Approximate values from a learned model (not calculations).

CaLaMg2Fe [P4/mmm] was studied in ML-DFT (r2SCAN), where its hydrostatic bulk modulus equals 38 GPa.
Within ML-DFT (r2SCAN), Ta$_{6}$GaGe [Pm$\bar{3}$, cubic] is found to have a hydrostatic bulk modulus of 199 GPa.
Sr$_{2}$ZrTiAs$_{4}$ [P2/m, monoclinic] was studied in ML-DFT (r2SCAN), where its hydrostatic bulk modulus equals 72 GPa.
Within ML-DFT (r2SCAN), Y$_{12}$Cu$_{6}$Se [Im$\bar{3}$, cubic] is found to have a hydrostatic bulk modulus of 56 GPa.
Within ML-DFT (r2SCAN), Zr8Zn8Si8PdRu7 [Pm] is found to have a hydrostatic bulk modulus of 161 GPa.
Within ML-DFT (r2SCAN), Cu$_{2}$HgSiSe$_{2}$S$_{2}$ [C2, monoclinic] is found to have a hydrostatic bulk modulus of 72 GPa.
Within ML-DFT (r2SCAN), ThAu$_{2}$In [Fm$\bar{3}$m, cubic] is found to have a hydrostatic bulk modulus of 111 GPa.
NbAs (niobium arsenide) [P6$_{3}$/mmc, hexagonal] was studied in ML-DFT (r2SCAN), where its hydrostatic bulk modulus equals 162 GPa.
Within ML-DFT (r2SCAN), Zn6Mo5Pt [Immm] is found to have a hydrostatic bulk modulus of 192 GPa.
Within ML-DFT (r2SCAN), TaMnNi [Imma, orthorhombic] is found to have a hydrostatic bulk modulus of 185 GPa.
La$_{4}$RhZn [P4/mmm, tetragonal] was studied in ML-DFT (r2SCAN), where its hydrostatic bulk modulus equals 38 GPa.
Within ML-r2SCAN+rVV10, ZrTa$_{2}$O$_{7}$ [C2/c, monoclinic] is found to have a hydrostatic bulk modulus of 167 GPa.
Within ML-DFT (r2SCAN), NiBaGaSi [Cmce] is found to have a hydrostatic bulk modulus of 60 GPa.
Ta$_{3}$RhC$_{4}$ [P4/mmm, tetragonal] was studied in ML-DFT (r2SCAN), where its hydrostatic bulk modulus equals 312 GPa.
Within ML-DFT (r2SCAN), Sr2RaWO6 [Fm-3m] is found to have a hydrostatic bulk modulus of 108 GPa.
HfAsS [Cmc21] was studied in ML-DFT (r2SCAN), where its hydrostatic bulk modulus equals 110 GPa.